# Neural-network predictions for possibly hypothetical materials

monoclinic V2CrAlO8 in C2/m by ML-r²SCAN+U and HSE06 => electronic permittivity 4.21
monoclinic cesium calcium phosphate in P21/m by ML-DFT (r2SCAN) => electronic permittivity by r2SCAN 2.56
Li2ZnSnS4 in Pmn21 by ML-DFT (r2SCAN) => electronic permittivity 4.65
tetragonal HgRb2GeTe4 in I-42m by ML-DFT (r2SCAN) => electronic permittivity by r2SCAN 7.35
trigonal aluminum monobromide in P-3m1 by ML-r²SCAN and r²SCAN+rVV10 => electronic permittivity 5.55
FeSiAs3O11 in R-3c by ML-hybrid DFT (HSE06) => electronic permittivity 2.95
SrSc2O4 in Ama2 by ML-hybrid DFT (HSE06) => electronic permittivity 3.87
triclinic NaFe2Te3RhO10 in P-1 by ML-hybrid DFT (HSE06) => electronic permittivity 4.39
orthorhombic TiNd2CaN4 in Fmm2 by ML-DFT (r2SCAN) => electronic permittivity 7.95
hexagonal cesium magnesium iodide in P63/mmc by ML-DFT (r2SCAN) => electronic permittivity by r2SCAN 3.48
monoclinic SnCaTe6As4Se2 in P21 by ML-HSE06, on the structure from r²SCAN+rVV10 => electronic permittivity in HSE06 15.8
orthorhombic Ga5Tl2Si10Sb3 in Pnnm by ML-DFT (r2SCAN) => electronic permittivity by r2SCAN 15.3
orthorhombic CaBeC2O6 in C2221 by ML-hybrid DFT (HSE06) => electronic permittivity 2.53
thiospinel Co2ZnS4 by ML-DFT (r2SCAN) => electronic permittivity by r2SCAN 11.9
triclinic C22H18N4O4 in P-1 by ML-DFT (r2SCAN) => electronic permittivity by r2SCAN 3.16
tetragonal Sn8Sr32Se5S35 in I4 by ML-hybrid DFT (HSE06) => electronic permittivity 5.56
CdC2O4·3H2O in P-1 by ML-hybrid DFT (HSE06) => electronic permittivity 2.41
trigonal vanadium pentoxide in P321 by ML-DFT (r2SCAN) => electronic permittivity by r2SCAN 4.32
rhombohedral Mg2SrLi2SiTe2 in R-3m by ML-DFT (r2SCAN) => electronic permittivity by r2SCAN 7.49
cubic ordered InAs0.875P0.125 in F-43m by ML-DFT (r2SCAN) => electronic permittivity by r2SCAN 12.7
rhombohedral BeCaBaH6 in R3 by ML-DFT (r2SCAN) => electronic permittivity by r2SCAN 3.76
orthorhombic Ga2HgTeSe3 in Pbcm by ML-hybrid DFT (HSE06) => electronic permittivity 7.60
monoclinic GaLiTeO6 in C2/c by ML-r²SCAN and HSE06 => electronic permittivity 3.46
cubic NiC4O4 in Pa-3 by ML-hybrid DFT (HSE06) => electronic permittivity 2.33